Estimates, from a fitted model

Columns: ML-estimated Young's modulus [gigapascals]; ML-estimated highest phonon frequency ω_max [cm^-1]; ML-estimated compression modulus [GPa]
Ba0.8Sr0.2C6: 195 1545 105
Ge2Rh (space group Fm-3m): 106 234 150
FeGe13 (space group C2/m): 127 268 82
AlCo2B2: 294 789 201
ZrTi4C5: 432 673 233
Ag6Fe6Tb: 120 265 111
MnB1.2C0.8: 299 1063 193
Ti0.65Ta0.11V0.24C0.7B0.3: 395 838 223
scandium arsenate: 196 914 175
Na1.92Ag0.08Ti3S7: 52 418 48.1
Zr0.92W0.08C: 408 571 233
NbGe: 234 307 171
ZnRh3: 235 240 210
Al9Rh3Sm2: 188 389 121
TaC4NO4: 28.9 2371 31.2
molybdenum monocarbide: 546 591 351